About these data: all values are estimated by a machine-learned model of the named method and are neither calculated nor measured. Some random noise has been added.

Density functional theory with estimated r2SCAN puts the segregation energy per dopant atom for a single Na interstitial in the interfacial region of amorphous Al0.6Si0.4O1.7/Si(001) (remark: an idealized interface; a learned potential made the glass) at -3.30 eV.
For the Hf_i defect sitting between the Sr5Ge3 film and the Si(110) surface (remark: an idealized interface), the segregation energy (dopant energy at the best interface site minus that inside the semiconductor) expected from estimated r2SCAN is -1.6 eV.
Note that the estimated HSE06 binding energy for the 1NN complex of substitutional Mn on the Si site with vanadium occupying one Ge site in SiGe (remark: all defects neutral) is 3.4 eV.
In the estimated HSE06 description of the Al_i defect attached to the vacancy-centred Te4V cluster in silicon (remark: all defects neutral), the interstitial-to-cluster binding energy is -0.4 eV.
The estimated r2SCAN+rVV10 data give the relaxed work of separation (impurity left on the energetically preferred surface) for a film of Y(0001) on α-MoB-type MoB(112) with 6.1e14 atoms/cm² of F at the interface (remark: this method has passed no lab check, and failed one on pairs that react) as about 3.1 J/m2.
Note that the estimated HSE06 pair binding energy (neutral charge states, negative if unbound) for a complex of Zn at a site normally held by Ge and a single O vacancy at nearest-neighbour separation in rutile GeO2 is 3.72 eV.
Within estimated HSE06, the pair binding energy (energy of the isolated neutral defects minus that of the neutral pair) for a defect pair in diamond with the H-on-C substitution next to a single Sr atom replacing C comes to about 7.43 eV.
Result for a pair of adjacent defects in SiGe (F-43m) comprising an interstitial Na atom and a single Ta interstitial, estimated HSE06 level, binding energy (energy released when two neutral defects form a neutral pair): about 0.5 eV.
For substitutional C on the As site and an extra Ru atom between lattice sites side by side in zinc-blende AlAs, we find the estimated HSE06 pair binding strength (energy by which the neutral pair lies below its separate neutral constituents) to be about 1.3 eV.
The value we adopt for the estimated HSE06 pair binding energy (energy of the isolated neutral defects minus that of the neutral pair) of a pair of adjacent defects in quartz-type GeO2 comprising Y at a site normally held by Ge and the F_i defect is 1.06 eV.
Evaluating the pair stabilization energy (energy saved by combining two neutral defects into a neutral complex) for Re on the Si sublattice paired with the S_i defect at nearest-neighbour distance in Si with estimated HSE06 gives 0.89 eV.
Checked the estimated HSE06 defect binding energy (pair and separate parts all uncharged, positive means bound) for C at an interstitial site in the first coordination shell of the Ca-on-Si substitution in SiGe, ordered as zinc blende (the real alloy is random) and got about 1.4 eV.
For Zn at an interstitial site next to a single Sr atom replacing Si in SiGe, ordered as zinc blende (the real alloy is random), estimated HSE06 gives the binding energy (drop in energy from two distant neutral defects to one neutral pair) as 2.5 eV.
